triclinic RuZn2AgF8 (No. 2) was studied in ML-DFT (r2SCAN), where its first-order pressure coefficient of the electronic gap equals -16 meV/GPa.

orthorhombic PbSr2GeN4 (No. 31) was studied in ML-DFT (r2SCAN), where its first-order pressure coefficient of the electronic gap equals 31 meV/GPa.